These calculated values have been blurred a little, so none is exact

Task: estimate the approximate DFT-HSE06 result for a defect pair of C-site S and Si-site As (SC–AsSi) in 4H-carborundum.
Answer: binding energy (positive if they attract) (As_Si(+1) + S_C(+2) → As_Si–S_C(+3)) -1.37 eV

Task: estimate the approximate DFT-r2SCAN result for V_O-mediated Cl_O diffusion in monoclinic zirconium(IV) oxide (ZrO2) [P2_1/c] (monoclinic, +3 charge state).
Answer: migration barrier (within the (1 0 0) plane) 1.98 eV

Q: What does approximate DFT-HSE06 give for Mg on Al's site next to a vacancy of Al in alpha-Al2O3 [R-3c] (remark: Mg_Al–v_Al(-4) may not be converged; Mg_Al–v_Al can rearrange into a lower defect)?
A: The transition level above valence band (-3/-4) is 3.25 eV.

Task: estimate the approximate DFT-HSE06 result for a defect pair of Hf-site Zr and Hf-site Al (ZrHf–AlHf) in ferroelectric orthorhombic hafnium(IV) oxide (remark: the host may rearrange around Al_Hf–Zr_Hf(+2)).
Answer: transition level above valence band (+2/+1) 0.51 eV

Task: estimate the approximate DFT-HSE06 result for a defect pair of P-site S and P-site N (SP–NP) in zinc-blende indium monophosphide.
Answer: binding energy (positive if they attract) (Fermi level at mid-gap) -0.24 eV

Task: estimate the approximate DFT-HSE06 result for a defect pair of a F interstitial defect and Zn-site Li (F_i–Li_Zn) in monoclinic indium gallium zinc oxide (InGaZnO4) [P2/m] (long-range-ordered alloy) (remark: Li_Zn–F_i(0) can rearrange into a lower defect; Li_Zn–F_i can rearrange into a lower defect).
Answer: transition level above valence band (0/-1) 0.62 eV

Task: estimate the approximate DFT-r2SCAN result for Ta migration by the interstitial mechanism in HfZrO4 [Pc] (ordered ferroelectric, charge +5) (remark: The r2SCAN search in the smaller supercell gave a path whose top lies 0.3 eV above this path's highest saddle in that same cell; r2SCAN's barrier changed by -0.65 eV from the smaller supercell to the larger, so it may not be converged in the cell's size).
Answer: migration barrier (along [1 0 -1]) 2.25 eV

Q: What does approximate DFT-r2SCAN give for V_Ir-mediated Zn_Ir diffusion in cubic iridium (Ir) [Fm-3m] (fcc)?
A: The migration barrier (in all three dimensions) is 2.19 eV.

Q: What does approximate DFT-r2SCAN give for Pd interstitial migration in orthorhombic disilicon dinitride oxide (Si2N2O) [Cmc2_1] (orthorhombic, neutral)?
A: The migration barrier (along [0 0 1]) is 0.61 eV.

Q: What does approximate DFT-HSE06 give for Be on Ga's site next to N on O's site in beta-Ga2O3 [C2/m] (remark: the host may rearrange around Be_Ga–N_O(+3))?
A: The binding energy (positive if they attract) (Be_Ga(0) + N_O(+3) → Be_Ga–N_O(+3)) is 1.93 eV.

Q: What does approximate DFT-HSE06 give for a vacancy of Si next to interstitial Li in diamond cubic Si [Fd-3m] (remark: the atom fills the vacancy)?
A: The transition level above valence band (+1/0) is -0.05 eV.

Q: What does approximate DFT-HSE06 give for a defect pair of O-site N and O-site F (NO–FO) in rhombohedral lanthanum aluminium oxide [R-3c]?
A: The binding energy (positive if they attract) (F_O(+1) + N_O(+4) → F_O–N_O(+5)) is -0.33 eV.

Q: What does approximate DFT-HSE06 give for Ga on Mg's site next to a vacancy of O in MgO [Fm-3m]?
A: The binding energy (positive if they attract) (Ga_Mg(+1) + v_O(+1) → Ga_Mg–v_O(+2)) is -0.22 eV.

Task: estimate the approximate DFT-HSE06 result for Ta on Sn's site next to a vacancy of Sn in rutile SnO2 [P42/mnm] (remark: Ta_Sn–v_Sn(+2) can rearrange into a lower defect; the host may rearrange around Ta_Sn–v_Sn(+2); a lower state of Ta_Sn–v_Sn(+2) may be missing; Ta_Sn–v_Sn(+1) can rearrange into a lower defect; the host may rearrange around Ta_Sn–v_Sn(+1); Ta_Sn–v_Sn can rearrange into a lower defect).
Answer: transition level above valence band (+2/+1) 1.37 eV

Task: estimate the approximate DFT-HSE06 result for a defect pair of Al-site Zr and Al-site Zr (ZrAl–ZrAl) in w-aluminium nitride.
Answer: binding energy (positive if they attract) (Zr_Al(-1) + Zr_Al(0) → Zr_Al–Zr_Al(-1)) 1.6 eV

Task: estimate the approximate DFT-HSE06 result for a defect pair of B-site Mg and B-site C (MgB–CB) in cubic boron nitride.
Answer: binding energy (positive if they attract) (C_B(-1) + Mg_B(-1) → C_B–Mg_B(-2)) 0.47 eV

Task: estimate the approximate DFT-HSE06 result for a defect pair of an O vacancy and O-site N (VO–NO) in tetragonal tin(II) oxide.
Answer: transition level above valence band (+1/-1) 0.87 eV

Task: estimate the approximate DFT-HSE06 result for a defect pair of Hf-site Y and Hf-site Ti (YHf–TiHf) in zircon-type hafnium(IV) silicate.
Answer: transition level above valence band (+1/0) 0.51 eV

Q: What does approximate DFT-r2SCAN give for Zr interstitial migration in cubic calcium difluoride (CaF2) [Fm-3m] (fluorite-type, +2 charge state, unpaired electrons: 2) (remark: r2SCAN's barrier changed by -0.58 eV from the smaller supercell to the larger, so it may not be converged in the cell's size; The lowest form's or the saddle's largest moves, in the smaller cell and then in HSE06, add up to over 0.8 Å, so HSE06's value is less sure)?
A: The migration barrier (in all three dimensions) is 3.22 eV.

Q: What does approximate DFT-HSE06 give for a defect pair of a F interstitial defect and N-site P (F_i–P_N) in wurtzite gallium mononitride [P6_3mc] (remark: F_i can rearrange into a lower defect)?
A: The binding energy (positive if they attract) (P_N(+1) + F_i(+1) + h⁺ → P_N–F_i(+3)) is 3.6 eV.

Q: What does approximate DFT-HSE06 give for a defect pair of Ge-site Y and Ge-site P (YGe–PGe) in α-quartz germanium(IV) oxide [P3_121]?
A: The transition level above valence band (+1/0) is 0.87 eV.

Q: What does approximate DFT-HSE06 give for a gallium–arsenic divacancy (VGa–VAs) in zinc-blende gallium monoarsenide (remark: v_As can rearrange into a lower defect; v_Ga can rearrange into a lower defect)?
A: The binding energy (positive if they attract) (v_As(+1) + v_Ga(-1) → v_As–v_Ga(0)) is 2.48 eV.

Task: estimate the approximate DFT-HSE06 result for a defect pair of a substitutional Si dopant and a substitutional S dopant (SiGe–SGe) in α-germanium.
Answer: binding energy (positive if they attract) (between neutral defects) 0.01 eV

Task: estimate the approximate DFT-HSE06 result for a defect pair of an O vacancy and O-site F (VO–FO) in hexagonal lanthanum sesquioxide (remark: a level of v_O(-1) may be missing).
Answer: binding energy (positive if they attract) (F_O(-1) + v_O(-1) → F_O–v_O(-2)) -0.25 eV